formula & space group & case & method & result \\
\hline
Ti7TeO16 & P1 & - & ML-DFT-r2SCAN & hole mass 4.8 m₀ \\
BiY3O6 & Ia-3 & - & ML-DFT-r2SCAN & hole mass 2.33 m₀ \\
CsVC2O6 & C2/m & - & ML-r2SCAN+U & hole mass 7.5 m₀ \\
C11H13ClN2O5S & P-1 & - & ML-r2SCAN+rVV10 & hole mass 11.0 m₀ \\
ZnLiBO3 & P-1 & - & ML-DFT-r2SCAN & hole mass 3.7 m₀ \\
Li2Si2S2O3 & R32 & - & ML-DFT-r2SCAN & hole mass 2.43 m₀ \\
NaCrSnO4 & Cm & - & ML-DFT-r2SCAN & hole mass 7.7 m₀ \\
ordered GeTe0.5S1.5 & I-4 & - & ML-DFT-r2SCAN & hole mass 1.33 m₀ \\
HfMgF6 & Fm-3m & - & ML-r2SCAN+U & hole mass 4.2 m₀ \\
Ag7Hf3S4Cl7O16 & Pnma & - & ML-r2SCAN+rVV10 & hole mass 7.4 m₀ \\
MoSnO4 & Cmce & carriers: holes & ML-HSE06 with spin-orbit coupling where it matters, averaged at 300 K, over all directions & direction-averaged hole mass from HSE06 1.30 m₀ \\
TiNa2BaS4 & I222 & - & ML-DFT-r2SCAN & hole mass 1.24 m₀ \\